Estimates, from a fitted model

ML-estimated direct band gap [electron volts]
Nb₀.₁₅Ta₀.₈₅AgSe₃, 0.60
KNa₄In₃Te₇, 1.68
Sn4.9Ge0.1Te7, 0.35
Ba₃OsBiO₄, 1.43
Mn₂Ta₂O₇, 3.06
K₂B₂Pd, 1.71
Tl4SeS3, 1.31
C2/m La₁.₀₄Bi₀.₉₆S₃, 1.36